La3CoHf7 (P212121) was studied in ML-r²SCAN+U, where its Young's modulus equals 88 GPa.
Within ML-DFT-r2SCAN, CaYMgNbO6 (P21) is found to have a longitudinal sound speed of 7.52 km/s.
Within ML-DFT-r2SCAN, Ca2Rh3AgAl4 (Pm) is found to have a reflectance (650 nm) of 64.8 %.
Within ML-r²SCAN+rVV10, amorphous La36In28Co22Ga14 oxide (remark: a learned potential made the glass) is found to have a mean coordination of the cations of 5.55.